Estimated by a model fitted to DFT

With surrogate HSE, we obtain for a vacancy–Mn defect pair (VO–MnHf) in monoclinic HfO2 (space group P21/c, #14) (remark: shallow levels aren't counted) a transition level ε(2-/3-) measured from the VBM of 5.05 eV.
Calculations on vacancy-mediated N diffusion on the C sublattice in 3C-SiC (space group F-43m, #216) (net charge 0) with ML-estimated r²SCAN yield a migration barrier of 3.8 eV.